Surrogate-model predictions

## Nb₂Se (100) grown on cubic zinc sulfide (110)
surrogate r2SCAN+rVV10 results
remark: this method failed a lab check: work of separation
interface separation energy: 0.97 J/m²

## thallium chloride (110) grown on Si₃Ge (112) [diamond structure (110)]
surrogate r2SCAN+rVV10 results
interface separation energy: 0.76 J/m²

## zirconium disilicide (001) grown on YRh₂ (110)
surrogate r2SCAN+rVV10 results
interface separation energy: 3.96 J/m²

## tantalum diantimonide (001) grown on SrCaSi (100)
surrogate r2SCAN+rVV10 results
remark: this method failed a lab check: work of separation
interface separation energy: 1.78 J/m²

## P-3m1 SrZn2P2(10-11) on R-3m RbTmS2(10-11)
surrogate r2SCAN+rVV10 results
interface separation energy: 0.62 J/m²

## CZTSe (001) grown on lanthanum oxychloride (001)
surrogate r2SCAN+rVV10 results
interface separation energy: 0.54 J/m²

## zirconium diboride (101̄1) grown on potassium bromide (110)
surrogate r2SCAN+rVV10 results
remark: this method failed a lab check: work of separation
interface separation energy: 0.59 J/m²

## F-43m BP(110) on Pnma LaGaO3(100)
surrogate r2SCAN+rVV10 results
interface separation energy: 2 J/m²